Neural-network predictions for materials that may not exist

Formula & Space group & System & Theory & IP [eV] \\
\hline
CaZnF$_4$ & Cmc2$_1$, no. 36 & (021)-oriented surface, from the bulk band edges & ML-r²SCAN & 7.91 \\
RaCuPoF & P4/nmm & (101) surface, from the bulk band edges & ML-HSE06 & 3.61 \\
Mg4Be4SeS7 & Pnma & (102) surface, from the bulk band edges & ML-r²SCAN & 6.34 \\
ZnTa$_4$O$_{11}$ & P6$_3$22, no. 182 & (10$\bar{1}$0)-oriented surface, from the bulk band edges & ML-r²SCAN & 7.79 \\
Cs$_4$CeY$_3$Se$_8$ & R$\bar{3}$m, no. 166 & (0001)-oriented surface, from the bulk band edges & ML-r2SCAN+rVV10 & 1.72 \\
C4H8K2N4NiO10 & P21/c & (011) surface, from the bulk band edges & ML-r2SCAN+U+rVV10 & 4.95 \\
Sr5(AsO4)3F & P63/m & (10-10) surface, from the bulk band edges & ML-HSE06 & 7.48 \\
K$_2$Co(SeO$_3$)$_2$ & C2/m, no. 12 & (100)-oriented surface, from the bulk band edges & ML-r²SCAN & 4.75 \\
BaIn$_2$Po$_2$ & I4$_1$/amd, no. 141 & (001)-oriented surface, from the bulk band edges & ML-HSE06 & 4.19 \\
ordered PbHf$_{0.5}$Ti$_{0.5}$O$_3$ & I4mm, no. 107 & (001)-oriented surface, from the bulk band edges & ML-HSE06 & 5.52 \\
Mg5CrSe6 & C2/m & (20-1) surface, from the bulk band edges & ML-r²SCAN & 3.97 \\
MgCl2·H2N & Pnma & (100) surface, from the bulk band edges & ML-HSE06 & 8.28 \\
YMgLaSe$_4$ & Imma, no. 74 & (010)-oriented surface, from the bulk band edges & ML-r2SCAN+rVV10 & 5.80 \\
CsNiF$_3$ & P6$_3$/mmc, no. 194 & (20$\bar{2}$3)-oriented surface, from the bulk band edges & ML-r2SCAN+U & 6.94 \\
NaScO2 & R-3m & (10-17) surface, from the bulk band edges & ML-r²SCAN & 4.75 \\
Cs$_2$Co(SO$_4$)$_2$·6H$_2$O Tutton's salt & - & (010)-oriented surface, from the bulk band edges & ML-HSE06 & 6.50 \\
KZr$_2$N$_3$ & R3m, no. 160 & (10$\bar{1}$4)-oriented surface, from the bulk band edges & ML-r²SCAN & 3.30 \\
Ba$_2$VFe$_3$Si$_3$N$_9$ & C2/c, no. 15 & (100)-oriented surface, from the bulk band edges & ML-HSE06 & 2.94 \\
BaLa$_2$CoO$_5$ & Pnma, no. 62 & (100)-oriented surface, from the bulk band edges & ML-r2SCAN+U & 3.88 \\
RaNb$_2$O$_6$ & C222$_1$, no. 20 & (110)-oriented surface, from the bulk band edges & ML-r²SCAN & 6.34 \\
Sr$_4$MnTiO$_8$ & Cmmm, no. 65 & (100)-oriented surface, from the bulk band edges & ML-r2SCAN+U & 4.22 \\
LiBeGaAs2 & P-4m2 & (001) surface, from the bulk band edges & ML-r²SCAN & 3.63 \\
Mg3BeIrO6 & R-3c & (11-20) surface, from the bulk band edges & ML-r²SCAN & 3.87 \\
Bi$_2$CoO$_4$ & Pnma, no. 62 & (101)-oriented surface, from the bulk band edges & ML-HSE06 & 5.18 \\
ordered Sc$_{0.75}$In$_{0.25}$N & P$\bar{3}$m1, no. 164 & (10$\bar{1}$2)-oriented surface, from the bulk band edges & ML-HSE06 & 4.08 \\
KNH2 & Fddd & (111) surface, from the bulk band edges & ML-r²SCAN & 3.44 \\
Ba(BF4)F & Amm2 & (001) surface, from the bulk band edges & ML-r²SCAN & 9.64 \\
Gd2Mo3O12 & P-421m & (101) surface, from the bulk band edges & ML-r²SCAN & 7.80 \\
Ra$_2$PtO$_4$ & C2/c, no. 15 & (001)-oriented surface, from the bulk band edges & ML-HSE06 & 3.94 \\
Sr$_2$MnB$_6$O$_{12}$ & R$\bar{3}$, no. 148 & (0001)-oriented surface, from the bulk band edges & ML-HSE06 & 4.93 \\
AcZnSbO & P4/nmm, no. 129 & (100)-oriented surface, from the bulk band edges & ML-r²SCAN & 3.33 \\
ThCoSb & F-43m & (110) surface, from the bulk band edges & ML-r²SCAN & 3.70 \\